None of the values below was calculated or measured; each is a machine-learned estimate of what the named method would yield. Some random noise has been added.

The ML-DFT-r2SCAN number for the work of separation (relaxed separated slabs minus the joined interface, per unit area, with the impurity on its preferred side) of the rhodium (111)/β-gallia-type gallium oxide (100) interface with an amount of silicon equivalent to 0.61 ML (remark: not checked against measurements) is 0.1 J m-2.
Result for an overlayer of gold (111) on Si-terminated lanthanum oxyorthosilicate (010) with 2.4 atoms of silicon per square nanometre at the buried interface (remark: not checked against measurements), ML-DFT-r2SCAN level, work of adhesion (energy per area to part the interface into relaxed surfaces, leaving the impurity where the energy is lower): about 0.6 J m-2.
ML-r2SCAN+rVV10 | platinum (111) on corundum-type alumina (0001) with 1/2 ML of fluorine between them (remark: this method failed a lab check: a work of adhesion's change between two substrates) | film-substrate work of separation (including relaxation, with the impurity remaining on the surface where it is more stable) | 2.1 J m-2
What does ML-r2SCAN+rVV10 give for the impurity-modified work of separation of platinum (111) deposited over boron impurities at 3.5e14 cm⁻² on Ti-terminated Ti2AlC (0001) (remark: this method has passed no lab check, and failed one on pairs that react)? about 6.1 J m-2.
Question: For one chlorine atom in an interstitial position bound to the vacancy-centred NV cluster in diamond-cubic Ge (Fd3̄m) (remark: all defects neutral), what is the binding energy of the added interstitial in ML-DFT-HSE06? Answer: 3.1 eV.
System: the Si-Cl pair (Si_O–Cl_i) in beta-gallium sesquioxide; functional: ML-DFT-HSE06; complex binding energy for neutral defects (positive if bound): about 2.6 eV.
For palladium (111) on BaO-terminated barium stannate (001) with 4.9 atoms of chlorine per square nanometre trapped beneath the film (remark: this method failed a lab check: a work of adhesion's change between two substrates), the ML-r2SCAN+rVV10 work of separation after relaxation is 0.46 J m-2.
If ML-DFT-HSE06 is used for a pair made of Pd in an interstitial position and Ta substituting for Zn in cubic zinc telluride (#216), the resulting binding energy E_b (energy released on pairing) for neutral pair from neutral constituents is 1.2 eV.
The ML-r2SCAN+rVV10 data give the relaxed work of separation (cost per unit area of detaching the film, with the impurity on the more favourable face) for the tungsten (110)-on-rock salt-type tantalum nitride (001) interface carrying sulfur at an areal density of 9.4 nm^-2 (remark: this method has passed no lab check, and failed one on pairs that react) as about 1.3 J m-2.
The interfacial dopant segregation energy obtained with ML-DFT-r2SCAN for the Nb_i defect at the lanthanum (fcc)/germanium (100) interface (remark: an idealized interface) is about -2.6 eV.
The pairing energy for neutral pair from neutral constituents (positive if bound) for Li_{Ga}-V_{Ga} in CuAu-type InGaAs2 (an ordered alloy), according to ML-DFT-HSE06, is 2.0 eV.
Going by ML-DFT-HSE06, the E_b for neutral pair from neutral constituents (energy released on pairing) for a molybdenum substitutional on cerium complexed with an oxygen self-interstitial in ceria (CeO2) should be about 0.95 eV.
Question: For the Co–Sn complex (Co(Si)–Sn(Si)) in diamond cubic silicon, what is the E_bind for neutral defects (> 0 is attractive) in ML-DFT-HSE06? Answer: -0.1 eV.
